Estimates from a network trained on simulations for real and hypothetical materials (not calculations).

| crystal | theory | remark | electron barrier height [eV] |
|---|---|---|---|
| anti-K2NiF4-type Ca₄Bi₂O (001) contacted by trigonal discandium carbide (0001) | ML-r2SCAN+rVV10 with HSE06 band edges | this method failed a lab check | 0.01 |